Output of a DFT surrogate:

We ran ML-r2SCAN+rVV10 with HSE06 band edges on P4/mmm platinum manganese (001) on P4/mmm Sr3BN3(110) (remark: this method failed a lab check) and found that its n-type Schottky barrier is 0.3 eV.